Surrogate-model predictions for known or invented materials (not calculations):

With ML-r²SCAN, we obtain for MgZnSn2As4 in I-4 an electronic part of the relative permittivity at the r²SCAN level of 12. Calculations on PaVSiO6 in P312 with ML-r2SCAN+U and HSE06 yield an electronic contribution to the dielectric constant of 4.4. With ML-HSE06, we obtain for Mn2CrIn3O9 in P2_1 an electronic contribution to the dielectric constant of 5.2. With ML-HSE06, we obtain for Zn3MnTe4 in P-4m2 an electronic contribution to the dielectric constant of 7.1. Calculations on Cd3BeS4 in P-43m with ML-r²SCAN yield an electronic part of the relative permittivity at the r²SCAN level of 5.4. Calculations on Cd2GeSe4 in Pnma with ML-r²SCAN yield an electronic contribution to the dielectric constant of 7.2. With ML-r²SCAN, we obtain for KHI2 in C2/m an electronic part of the relative permittivity at the r²SCAN level of 2.9. With ML-HSE06, we obtain for SrCd3O4 in I-4m2 an electronic contribution to the dielectric constant of 4.1. Calculations on Ba2Mn3Zn2P6O22 in P1 with ML-HSE06, on the structure from r2SCAN+U yield an electronic contribution to the dielectric constant of 2.8. Calculations on Ga2FeF9 in P-3m1 with ML-HSE06 yield an electronic contribution to the dielectric constant of 2.2. With ML-HSE06, we obtain for NiZr2O5 in P2_1/c an electronic contribution to the dielectric constant of 4.6. Calculations on Ca3Si2O7 in P21/c with ML-r²SCAN yield an electronic part of the relative permittivity at the r²SCAN level of 2.8. With ML-HSE06, we obtain for K5Pr4C4O16F in I-4 an electronic contribution to the dielectric constant of 2.9. With ML-r²SCAN, we obtain for strontium pyroniobate in Fd-3m an electronic contribution to the dielectric constant of 5.3. Calculations on MnAl5F18 in P-1 with ML-r²SCAN yield an electronic contribution to the dielectric constant of 2.1. With ML-HSE06, we obtain for calcium scandium oxide in Ama2 an electronic contribution to the dielectric constant of 3.9. With ML-HSE06, we obtain for YP2S4 in P1 an electronic contribution to the dielectric constant of 6.2. With ML-HSE06, we obtain for RaFeSeO6 in P312 an electronic contribution to the dielectric constant of 4.5. Calculations on Ba3Sr4O7 in R-3m with ML-HSE06 yield an electronic contribution to the dielectric constant of 3.5. Calculations on PbTc(PO4)2 in C2/m with ML-HSE06 yield an electronic contribution to the dielectric constant of 3.7. Calculations on BeIn4Cu3Si4N12 in P2/c with ML-r²SCAN yield an electronic part of the relative permittivity at the r²SCAN level of 7.1. Calculations on BaSr3Cu4Se2S2F4 in P-1 with ML-r²SCAN yield an electronic contribution to the dielectric constant of 5.2. Calculations on Cs2InSb2 in Pnma with ML-r²SCAN yield an electronic contribution to the dielectric constant of 6.9. Calculations on CrSn2O4(PO4)2 in Pc with ML-r²SCAN yield an electronic part of the relative permittivity at the r²SCAN level of 3.1.